Throughout this document, values are a machine-learned model's estimates of what the named functional would produce, not calculations or measurements. Some random noise has been added.

Note on In (101) on MgF2 (110) (rutile structure) with 6.1e14 atoms/cm² of magnesium trapped beneath the film (remark: not checked against measurements): film-substrate work of separation (including relaxation, with the impurity remaining on the surface where it is more stable) with ML-estimated r2SCAN is about 0.56 J m⁻².
With the ML-estimated r²SCAN+rVV10 functional, the work of separation (relaxed separated slabs minus the joined interface, per unit area, with the impurity on its preferred side) for Ir (001) deposited over 11.0 atoms of chlorine per square nanometre on Pd2Si (10-11) (Fe2P structure) (remark: this method has passed no lab check, and failed one on pairs that react) works out to 1.32 J m⁻².
The ML-estimated r²SCAN+rVV10 result for the work of separation (relaxed separated slabs minus the joined interface, per unit area, with the impurity on its preferred side) of the Mo (110)/TaN-terminated Ta2N (10-11) (ε-Fe2N structure) interface after the addition of hydrogen at a coverage of 0.80 ML (remark: this method has passed no lab check, and failed one on pairs that react) is about 2.48 J m⁻².
Based on ML-estimated r²SCAN+rVV10, the work of adhesion (energy per area to part the interface into relaxed surfaces, leaving the impurity where the energy is lower) for the Ta (110)/AlN (11-20) (wurtzite structure) interface with sulfur at a coverage of 0.55 ML (remark: this method failed its lab check) is estimated at 0.6 J m⁻².
With the ML-estimated r²SCAN+rVV10 functional, the separation energy per unit area (after relaxation, impurity kept on the side that minimizes the energy) for an overlayer of Pd (111) on HfO2 (111) (baddeleyite structure) with an amount of nitrogen equivalent to 0.40 ML at the buried interface (remark: this method failed a lab check: a work of adhesion's change between two substrates) works out to 0.89 J m⁻².
Applied to W (110)/Si-terminated Ti3SiC2 (0001) (312 MAX structure) with 4.9 atoms/nm² of oxygen between film and substrate (remark: this method has passed no lab check, and failed one on pairs that react), ML-estimated r²SCAN+rVV10 gives the relaxed interfacial work of separation as about 3.1 J m⁻².
Using ML-estimated r2SCAN, we find that the work of separation after relaxation for the Al (001)/Mg-terminated KMgF3 (001) (cubic perovskite structure) junction incorporating an amount of phosphorus equivalent to 1 ML (remark: not checked against measurements) is 0.28 J m⁻².
Checked the ML-estimated r2SCAN relaxed film-substrate work of separation for Pt (111) on Al2O3 (11-20) (corundum structure) with an amount of sulfur equivalent to 0.91 ML trapped beneath the film (remark: not checked against measurements) and got about 0.33 J m⁻².
With exchange and correlation described by ML-estimated r2SCAN, the relaxed interfacial work of separation for a film of Ta (110) on MgO (001) (rock salt structure) with 4.3e14 chlorine atoms per square centimetre at the interface (remark: not checked against measurements) is 0.10 J m⁻².
Applied to the Au (001)/TaN-terminated Ta2N (10-11) (ε-Fe2N structure) interface after the addition of an amount of aluminum equivalent to 0.82 ML (remark: not checked against measurements), ML-estimated r2SCAN gives the work of separation (relaxed separated slabs minus the joined interface, per unit area, with the impurity on its preferred side) as about 2.0 J m⁻².
Here the relaxed work of separation for a layer of Nb (110) on a substrate of MgO (001) (rock salt structure) with 2.8 atoms of fluorine per square nanometre sandwiched between them (remark: this method failed a lab check: a work of adhesion's change between two substrates) is given by ML-estimated r²SCAN+rVV10 as 0.52 J m⁻².
For the relaxed separation energy per unit area of Ta (110) on YOF (0001) (rhombohedral oxyfluoride structure) with magnesium at an areal density of 4.8 nm^-2 between them (remark: not checked against measurements), ML-estimated r2SCAN yields about 0.8 J m⁻².
